Estimated by a model fitted to DFT

compound; method; remark; work of separation [J/m²]
K(110) on top of Co2MnSn(110); ML-r2SCAN+rVV10; -; 1.06
MoSi2(001) on top of MnTe(10-10); ML-r2SCAN+rVV10; this method failed a lab check: work of separation; 0.94
I4/mmm Pa(101) on P-6m2 MoP(10-11); ML-r2SCAN+rVV10; -; 4.43
Nb3Ge(100) on top of CsGeI3(11-20); ML-r2SCAN+rVV10; this method failed a lab check: work of separation; 1.73
PtCoO2(01-12) on top of Ge3N4(10-10); ML-r2SCAN+rVV10; this method failed a lab check: work of separation; 1.34
TiAl(101) on top of Ni2B(101); ML-r2SCAN+rVV10; -; 4.51
Ti(10-10) on top of CaS(100); ML-r2SCAN+rVV10; this method failed a lab check: work of separation; 1.37
Sr(111) on a Li3PO4(110) (lithiophosphate structure) substrate; ML-r2SCAN+rVV10; this method failed a lab check: a work of adhesion's change between two substrates; 0.42